Machine-learning estimates, not calculations

film of cubic ZnGa₂O₄(100) on tetragonal K₂MgH₄(001) by estimated r2SCAN+rVV10 -> W_sep 0.95 J m⁻²
I4/mmm MoSi2(101) on P6/mmm HfB2(10-11) by estimated r2SCAN+rVV10 -> W_sep 4.66 J m⁻²
ZrN(001)/Sr(001) interface by estimated r2SCAN+rVV10 (remark: this method has passed no lab check, and failed one on pairs that react) -> W_sep 0.93 J m⁻²
film of tetragonal Nb₄N₅(001) on HfO₂(100) [Pca2₁] by estimated r2SCAN+rVV10 (remark: this method failed a lab check: work of separation) -> W_sep 2.72 J m⁻²
V-terminated V₃Si(111)/Ag(001) interface by estimated r2SCAN+rVV10 (remark: this method has passed no lab check, and failed one on pairs that react) -> W_sep 2.66 J m⁻²
P42/mcm AgTaF6(001) on Immm K2PtS2(001) by estimated r2SCAN+rVV10 -> W_sep 1.13 J m⁻²
Fm-3m Cu(111) on Fd-3m LaRh2(111) by estimated r2SCAN+rVV10 -> W_sep 2.6 J m⁻²
film of tetragonal Hf₃Ge₂(100) on cubic Co(110) by estimated r2SCAN+rVV10 -> W_sep 4.09 J m⁻²
film of cubic Dy₂O₃(110) on cubic Na₂Te(110) by estimated r2SCAN+rVV10 -> W_sep 0.74 J m⁻²
film of rhombohedral CaPtF₆(011̄2) on orthorhombic Li₂PdO₂(011) by estimated r2SCAN+rVV10 -> W_sep 0.81 J m⁻²
P42/mnm MgF2(100) on P63/mmc AgCoO2(0001) by estimated r2SCAN+rVV10 -> W_sep 0.28 J m⁻²
film of orthorhombic CrB₄(001) on tetragonal MnPt(101) by estimated r2SCAN+rVV10 -> W_sep 3.83 J m⁻²
film of rhombohedral LaCuO₃(112̄0) on cubic ZrRh₃(110) by estimated r2SCAN+rVV10 -> W_sep 3.96 J m⁻²
film of hexagonal NbN(101̄2) on cubic TiIr₃(110) by estimated r2SCAN+rVV10 -> W_sep 5.36 J m⁻²
film of tetragonal MoO₂(101) on tetragonal TiAlN₂(001) [rock salt (100)] by estimated r2SCAN+rVV10 -> W_sep 2.91 J m⁻²
film of orthorhombic ZrSi(111) on tetragonal CuInS₂(101) by estimated r2SCAN+rVV10 (remark: this method failed a lab check: work of separation) -> W_sep 1.26 J m⁻²